Properties predicted by machine learning for known or invented materials:

Calculations on F_i in ordered Hg0.25Cd0.75S (space group P-43m) with an ML model of the study of a defect (r2SCAN+rVV10, against HSE06's band edges) (remark: further charges may be stable) yield a defect's formation energy in mid-gap, under the growth that favours it of 1.0 eV.